# Values estimated by a neural network for materials that may not exist

Q: What does ML-r2SCAN+rVV10 give for Si0.81H0.19 glass (mass density 2.481 g cm⁻³) (remark: a learned potential made the glass; the potential biases the coordination)?
A: The average CN is 4.0.

Q: What does ML-DFT-r2SCAN give for Mg7Au2Sn [I4/mmm]?
A: The phonon free energy F_ph(100 K) is 25.4 meV/atom.

Task: estimate the ML-DFT-r2SCAN result for cubic Li2Se(100) surface [Fm-3m].
Answer: directionally averaged tensile surface stress 0.23 N/m

Task: estimate the ML-DFT-r2SCAN result for BaMg2InGa [P3m1].
Answer: lowest plasma frequency ω_p 3.11 eV

Task: estimate the ML-DFT-HSE06 result for monoclinic PtS2SeSi [C2/m].
Answer: normal-incidence reflectance below the band gap 0.187

Q: What does ML-DFT-HSE06 give for tetragonal GeHgSe4Tl2 [I-42m]?
A: The predicted smallest direct gap including spin–orbit coupling (SOC) is 0.93 eV.

Task: estimate the ML-DFT-r2SCAN result for Ba2Cu(VO4)2 [C2/m] (at 300 K).
Answer: 4ph percentage of the scattering rate of heat-carrying modes 14.7

Task: estimate the ML-r2SCAN shifted to the HSE06 gap result for Ca4PdAs2O9 [P1].
Answer: long-wavelength refractive index 1.85

Q: What does ML-r2SCAN+rVV10 with HSE06 band edges give for P21/c La2Si2O7(001) on F-43m InP(110)?
A: The CBO (La2Si2O7 relative to InP) is 2.77 eV.

Task: estimate the ML-DFT-r2SCAN result for tetragonal Fe4GaP [P4/mmm].
Answer: absolute value of the spin polarization at E_F 8.5 %

Task: estimate the ML-DFT-r2SCAN result for Tm2Co3Sn5 [Ibam].
Answer: transverse sound velocity 1.94 km/s

Q: What does ML-DFT-r2SCAN give for monoclinic Mg2MnO6U [P21/c]?
A: The predicted fundamental gap including spin–orbit effects is 0.63 eV.